At the ML-r2SCAN with HSE06 band edges level, phosphorus-site oxygen (O<sub>P</sub>) in SrCa<sub>4</sub>P<sub>8</sub> (C2/m) (under the most favorable growth conditions for the defect) (remark: further charges may be stable) shows a formation energy (charge -1, Fermi level at VBM) of 3.16 eV.
According to ML-r2SCAN with HSE06 band edges, tellurium-site germanium (Ge<sub>Te</sub>) in Cu<sub>2</sub>HgSiTe<sub>2</sub>S<sub>2</sub> (C2) (under the most favorable growth conditions for the defect) (remark: further charges may be stable) has a formation energy (charge -1, Fermi level at VBM) of 2.19 eV.
According to ML-r2SCAN with HSE06 band edges, interstitial Pb in PbZrS3 (Pbam) (in the growth that favours it most) (remark: further charges may be stable) has a formation energy (charge -1, Fermi level at VBM) of 4.67 eV.
According to ML-r2SCAN+rVV10 with HSE06 band edges, Mg on Ga's site in HgGa4As4S (R3m) (in the growth that favours it most) (remark: further charges may be stable) has a formation energy (charge -1, Fermi level at VBM) of 1.76 eV.
According to ML-r2SCAN with HSE06 band edges, gallium-site copper (Cu<sub>Ga</sub>) in ordered Ga<sub>0.5</sub>Al<sub>0.5</sub>F<sub>3</sub> (R-3) (under the most favorable growth conditions for the defect) (remark: further charges may be stable) has a formation energy (charge -1, Fermi level at VBM) of 5.60 eV.
At the ML-r2SCAN with HSE06 band edges level, calcium on the strontium site (Ca<sub>Sr</sub>) in Sr<sub>4</sub>Ca<sub>3</sub>Si<sub>3</sub>Ge (F-43m) (under the most favorable growth conditions for the defect) (remark: further charges may be stable) shows a formation energy (charge -1, Fermi level at VBM) of 1.28 eV.
According to ML-r2SCAN with HSE06 band edges, Co on P's site in HgP2 (Pna21) (in the growth that favours it most) (remark: further charges may be stable) has a formation energy (charge -1, Fermi level at VBM) of 3.07 eV.
According to ML-r2SCAN with HSE06 band edges, calcium-site yttrium (Y<sub>Ca</sub>) in Ca<sub>5</sub>La<sub>2</sub>O<sub>8</sub> (Immm) (under the most favorable growth conditions for the defect) (remark: further charges may be stable) has a formation energy (charge -1, Fermi level at VBM) of 5.47 eV.
According to ML-r2SCAN with HSE06 band edges, germanium on the magnesium site (Ge<sub>Mg</sub>) in MgCdGe<sub>2</sub>P<sub>4</sub> (I-4) (under the most favorable growth conditions for the defect) (remark: further charges may be stable) has a formation energy (charge -1, Fermi level at VBM) of 3.55 eV.
At the ML-r2SCAN with HSE06 band edges level, Li on Ca's site in CaZn2As2 (P-3m1) (in the growth that favours it most) (remark: further charges may be stable) shows a formation energy (charge -1, Fermi level at VBM) of 0.26 eV.
According to ML-r2SCAN+rVV10 with HSE06 band edges, arsenic-site carbon (C<sub>As</sub>) in GeSi<sub>2</sub>As<sub>3</sub> (C2/m) (under the most favorable growth conditions for the defect) (remark: further charges may be stable) has a formation energy (charge -1, Fermi level at VBM) of 2.70 eV.
According to ML-r2SCAN+rVV10 with HSE06 band edges, arsenic-site sulfur (S<sub>As</sub>) in YAs<sub>2</sub> (P2<sub>1</sub>/c) (under the most favorable growth conditions for the defect) (remark: further charges may be stable) has a formation energy (charge -1, Fermi level at VBM) of 1.39 eV.
According to ML-r2SCAN+rVV10 with HSE06 band edges, bromine-site selenium (Se<sub>Br</sub>) in Cs<sub>3</sub>Bi<sub>2</sub>Br<sub>9</sub> perovskite (under the most favorable growth conditions for the defect) (remark: further charges may be stable) has a formation energy (charge -1, Fermi level at VBM) of 2.58 eV.
According to ML-r2SCAN with HSE06 band edges, Ge on Sb's site in YNiSb (F-43m) (in the growth that favours it most) (remark: further charges may be stable) has a formation energy (charge -1, Fermi level at VBM) of 0.61 eV.
According to ML-r2SCAN with HSE06 band edges, interstitial H in Ca3HfZr2N6 (C2/m) (in the growth that favours it most) (remark: further charges may be stable) has a formation energy (charge -1, Fermi level at VBM) of 3.34 eV.
At the ML-r2SCAN with HSE06 band edges level, Ga on Al's site in Li2GaAlS4 (I-4) (in the growth that favours it most) (remark: further charges may be stable) shows a formation energy (charge -1, Fermi level at VBM) of 4.51 eV.